crystal & symmetry & functional & result \\
\hline
Ba4P2O & I4mm & ML-r²SCAN+rVV10 shifted to the HSE06 gap & refractive index at 589 nm for light polarized along c 3.14 \\
Li2Co4As3P3O20 & P42/m & ML-r²SCAN+U & maximum atomic magnetic moment μ$_{max}$ 2.66 Bohr magnetons \\